Machine-learning estimates, not calculations

| crystal | theory | remark | work of separation [J/m²] |
|---|---|---|---|
| film of CrB-type TaB(010) on orthorhombic CaZrO3(001) | surrogate r2SCAN+rVV10 | this method failed a lab check: work of separation | 2.8 |
| film of cubic Ca(100) on chalcopyrite CaGeN2(001) | surrogate r2SCAN+rVV10 | this method failed a lab check: work of separation | 2.5 |
| F-43m BN(110) on R-3c AlF3(01-12) | surrogate r2SCAN+rVV10 | - | 0.6 |
| film of trigonal CaMg2N2(0001) on cubic HgF2(111) | surrogate r2SCAN+rVV10 | - | 2.3 |
| film of cubic Cu3TaSe4(100) on PbFCl-type LaSF(001) | surrogate r2SCAN+rVV10 | - | 0.8 |
| Fm-3m Ag(110) on P6/mmm AlB2(10-12) | surrogate r2SCAN+rVV10 | - | 2 |
| film of orthorhombic ScSi(111) on hexagonal Nb2GaC(0001) | surrogate r2SCAN+rVV10 | - | 3.8 |
| film of NaCl-type ErAs(100) on cubic MgAu(111) | surrogate r2SCAN+rVV10 | - | 1.4 |